At the ML-DFT (r2SCAN) level, MgInBi2Pb4S10 (space group Pna21) (remark: without LO-TO splitting) shows an ω_max(Γ) of 328 1/cm.
According to ML-r2SCAN+rVV10, Sn5AsSe4 (space group I4/m) (remark: without LO-TO splitting) has an ω_max(Γ) of 147 1/cm.